Estimates, from a fitted model

# ML-estimated band-gap energy [electron volts]; ML-estimated Debye temperature [K]
BaCuH4, 2.59 303
Yb0.1Al1.9O3, 4.93 838
Cu2P8Br2O3, 1.69 253
Al0.9Ga0.1As0.48Sb0.52, 1.57 326
MgHgSnSe4, 1.58 178
Pb2Ti4O9Cl2, 2.91 347
K0.12Tl2.88TaS4 (No. 217), 2.23 116
BaSi1.94Ni0.06, 1.02 299
AgSc0.03Ga0.97O2, 2.67 367
C0.95B0.05 (R-3m), 1.92 980
Sr2.3Ca0.7Sb2, 1.43 209
Sc0.3Zr1.7RuPdBi2, 0.48 256
Al0.9In0.1N, 4.96 820
GdV2BiS8, 0.98 246
RbVCu1.9Ag0.1S4, 1.43 240
Na5GeSb3, 0.86 205